Output of a DFT surrogate for materials that may not exist (not calculations).

Compound & Space group & System & Method & Remark & Charge-state transition level (+/0) referenced to the VBM [eV] \\
\hline
monoclinic BaBi2B4O10 & No. 14 & Sn_Bi defect & ML-hybrid DFT (HSE06) & further charges may be stable & 2.04 \\
tetragonal palladium monosulfide & No. 135 & N_S defect & ML-hybrid DFT (HSE06) & further charges may be stable & 0.34 \\
SrCa2P2 & P-3m1 & O on P's site & ML-hybrid DFT (HSE06) & further charges may be stable & 1.91 \\
orthorhombic CaB2C2 & No. 64 & N_C defect & ML-hybrid DFT (HSE06) & further charges may be stable & 1.08 \\
Ag2MgGeO4 & I-4 & La on Ag's site & ML-hybrid DFT (HSE06) & further charges may be stable & 1.95 \\
cubic Lu4C3 & No. 220 & H_i defect & ML-hybrid DFT (HSE06) & further charges may be stable & 1.02 \\
tetragonal Cu2MgGeTe4 & No. 121 & Ga_Cu defect & ML-hybrid DFT (HSE06) & further charges may be stable & 0.70 \\
CsTa3O6(SeO3)2 & P-3m1 & Ba on Cs's site & ML-r2SCAN with HSE06 band edges & further charges may be stable & 4.13 \\
double perovskite strontium yttrium tantalate & - & Y_Sr defect & ML-DD-RSH-CAM & further charges may be stable & 6.15 \\
pyrochlore Tb2Hf2O7 & - & Tb_O defect & ML-r2SCAN with HSE06 band edges & further charges may be stable; 4f levels left out & 4.18 \\
MgAl6Si4Ge3As14 & C2/m & Ti on Al's site & ML-r2SCAN with HSE06 band edges & further charges may be stable & 0.49 \\
CuTa2O6 & Imm2 & F on O's site & ML-DD-RSH-CAM & further charges may be stable & 3.82 \\
monoclinic divanadium pentoxide & No. 11 & H_i defect & ML-hybrid DFT (HSE06) & further charges may be stable & 2.27 \\
cubic Ni6TiO8 & No. 225 & H_i defect & ML-DD-RSH-CAM & further charges may be stable & 3.80 \\
monoclinic TlCuPTeSe2 & No. 14 & P_Se defect & ML-r2SCAN+rVV10 with HSE06 band edges & further charges may be stable & 0.27 \\
orthorhombic NdPS & No. 62 & v_S defect & ML-DD-RSH-CAM & further charges may be stable; 4f levels left out & 0.70 \\
cubic Al4AsP3 & No. 215 & P_i defect & ML-r2SCAN with HSE06 band edges & further charges may be stable & 1.22 \\
monoclinic AgSnO(TaO4) & No. 15 & Cu_i defect & ML-hybrid DFT (HSE06) & further charges may be stable & 2.94 \\
orthorhombic lithium orthophosphate & No. 31 & C_O defect & ML-r2SCAN with HSE06 band edges & further charges may be stable & 2.58 \\
trigonal LaPtTaO6 & No. 149 & Nd_Pt defect & ML-r2SCAN with HSE06 band edges & further charges may be stable; 4f levels left out & 0.42 \\
Ga3AlAs4 & P-43m & Fe on Al's site & ML-hybrid DFT (HSE06) & further charges may be stable & 0.01 \\
orthorhombic LaMg2Al2SbN2F4 & No. 31 & Al_Mg defect & ML-DD-RSH-CAM & further charges may be stable & 2.63 \\
orthorhombic SrBiO2Br & No. 63 & Se_Br defect & ML-r2SCAN with HSE06 band edges & further charges may be stable & 0.59 \\
orthorhombic Mg5Se4S & No. 71 & Ce_Mg defect & ML-r2SCAN with HSE06 band edges & further charges may be stable & 2.59 \\